# Surrogate-model predictions for possibly hypothetical materials

Task: estimate the ML-r²SCAN result for Mg$_{17}$IrSn$_{11}$ (space group Cm).
Answer: cohesive energy (E$_{coh}$) 2.64 eV/atom

Task: estimate the ML-r2SCAN+rVV10 result for Hg$_{5}$Cd$_{12}$CaSe$_{6}$S$_{12}$ (space group Cm).
Answer: cohesive energy (E$_{coh}$) 2.75 eV/atom

Task: estimate the ML-r²SCAN result for Li3Cu3Pt2Rh4 (space group P4/mmm).
Answer: cohesive energy (E$_{coh}$) 4.35 eV/atom

Task: estimate the ML-r2SCAN+rVV10 result for Rb$_{3}$Mg$_{3}$NpSF$_{12}$ (space group P$\bar{1}$).
Answer: cohesive energy (E$_{coh}$) 4.76 eV/atom

Q: What does ML-r²SCAN give for Ga$_{6}$B (space group C2/m)?
A: The cohesive energy (E$_{coh}$) is 3.26 eV/atom.

Q: What does ML-r²SCAN give for Ba$_{7}$Nb$_{3}$N$_{9}$ (space group P2$_{1}$)?
A: The cohesive energy (E$_{coh}$) is 5.21 eV/atom.

Q: What does ML-r²SCAN give for NaBiCrMoS$_{8}$ (space group I$\bar{4}$)?
A: The cohesive energy (E$_{coh}$) is 3.57 eV/atom.

Task: estimate the ML-r²SCAN result for Mn$_{2}$FeAl$_{4}$Pb (space group Pmmn).
Answer: cohesive energy (E$_{coh}$) 3.62 eV/atom

Task: estimate the ML-r2SCAN+rVV10 result for Sr$_{6}$Hg$_{2}$Sb$_{2}$Te$_{5}$ (space group R$\bar{3}$m).
Answer: cohesive energy (E$_{coh}$) 3.57 eV/atom

Task: estimate the ML-r²SCAN result for Y$_{4}$MgO$_{7}$ (space group C2/m).
Answer: cohesive energy (E$_{coh}$) 6.81 eV/atom

Q: What does ML-r²SCAN give for La5InTh2 (space group I4/mcm)?
A: The cohesive energy (E$_{coh}$) is 4.45 eV/atom.

Q: What does ML-r²SCAN give for Ca6TaCo2Si2Mo (space group Pmc21)?
A: The cohesive energy (E$_{coh}$) is 3.85 eV/atom.

Task: estimate the ML-r²SCAN result for Ga$_{2}$Ru$_{3}$P$_{5}$ (space group Ama2).
Answer: cohesive energy (E$_{coh}$) 4.70 eV/atom

Task: estimate the ML-r²SCAN result for Ti$_{2}$Nb$_{5}$Ru (space group Pbam).
Answer: cohesive energy (E$_{coh}$) 6.12 eV/atom

Q: What does ML-r2SCAN+rVV10 give for C11H14Cl2S (space group Cc)?
A: The cohesive energy (E$_{coh}$) is 4.52 eV/atom.

Q: What does ML-r²SCAN give for Mn$_{2}$Pd$_{7}$Au$_{2}$ (space group Imm2)?
A: The cohesive energy (E$_{coh}$) is 4.05 eV/atom.

Q: What does ML-r²SCAN give for ordered Sc$_{0.5}$In$_{0.5}$N (space group Fd$\bar{3}$m)?
A: The cohesive energy (E$_{coh}$) is 5.01 eV/atom.

Task: estimate the ML-r2SCAN+rVV10 result for Li$_{2}$BeGeTe$_{4}$ (space group I$\bar{4}$2m).
Answer: cohesive energy (E$_{coh}$) 3.18 eV/atom

Q: What does ML-r²SCAN give for Cd$_{2}$Ir$_{5}$Rh$_{5}$W$_{8}$ (space group P1)?
A: The cohesive energy (E$_{coh}$) is 6.69 eV/atom.

Task: estimate the ML-r2SCAN+rVV10 result for AuAl$_{3}$O$_{6}$ (space group P2/m).
Answer: cohesive energy (E$_{coh}$) 5.76 eV/atom

Task: estimate the ML-r²SCAN result for ordered BeTe$_{0.75}$S$_{0.25}$ (space group P$\bar{4}$m2).
Answer: cohesive energy (E$_{coh}$) 3.75 eV/atom

Q: What does ML-r²SCAN give for Y$_{5}$AuSn$_{3}$ (space group P6$_{3}$/mcm)?
A: The cohesive energy (E$_{coh}$) is 4.64 eV/atom.

Task: estimate the ML-r²SCAN result for AgMg2O3 (space group P-3m1).
Answer: cohesive energy (E$_{coh}$) 4.48 eV/atom

Q: What does ML-r²SCAN give for La$_{4}$CoN$_{2}$ (space group Cmcm)?
A: The cohesive energy (E$_{coh}$) is 5.12 eV/atom.